Estimates for ideal, clean interfaces

AuSn4(010)/NdOCl(001) junction by ML-predicted r2SCAN+rVV10 (remark: this method failed a lab check: work of separation) → work of separation 0.25 J m-2
TaB2(10-11)/TbPO4(110) junction by ML-predicted r2SCAN+rVV10 (remark: this method failed a lab check: work of separation) → work of separation 0.85 J m-2
NiAs(10-10)/Be(10-11) junction by ML-predicted r2SCAN+rVV10 → work of separation 1.91 J m-2
C2/m Pt3Si(110) on I41/amd ScPO4(110) by ML-predicted r2SCAN+rVV10 (remark: this method failed a lab check: work of separation) → work of separation 0.84 J m-2
Ta3Al2C(100)/MgCu2(100) junction by ML-predicted r2SCAN+rVV10 → work of separation 3.57 J m-2
LaMg(110)/tetragonal YSi2(103) junction by ML-predicted r2SCAN+rVV10 → work of separation 2.02 J m-2
AlSb(110)/Rh2S3(010) junction by ML-predicted r2SCAN+rVV10 → work of separation 1.69 J m-2
Fd-3m LiGa(110) on P63/mmc WSe2(0001) by ML-predicted r2SCAN+rVV10 (remark: this method failed a lab check: work of separation) → work of separation 0.38 J m-2
In(001)/PtO2(110) junction by ML-predicted r2SCAN+rVV10 (remark: this method failed a lab check: work of separation) → work of separation 2.66 J m-2
interface between Sn(100) and YVO4(100) (zircon type) by ML-predicted r2SCAN+rVV10 (remark: this method failed a lab check: a work of adhesion's change between two substrates) → work of separation 0.43 J m-2
Au(111)/PbTi3O7(101) junction by ML-predicted r2SCAN+rVV10 (remark: this method failed a lab check: work of separation) → work of separation 0.61 J m-2
interface between K(110) and OsB2(110) (ruthenium diboride type) by ML-predicted r2SCAN+rVV10 (remark: this method has passed no lab check, and failed one on pairs that react) → work of separation 1.4 J m-2